ML-r2SCAN gives the (100) face of K2Li2Zn3S5 (I-4, tetragonal) an E_vac − E_VBM of 5.27 eV.
ML-r2SCAN with HSE06 band edges gives an O self-interstitial (O_i) in Zn3SeS2O12 (R3, rhombohedral) (growth conditions most conducive to defect formation) (remark: further charges may be stable) an energy of defect formation with the Fermi level at the gap centre of 2.68 eV.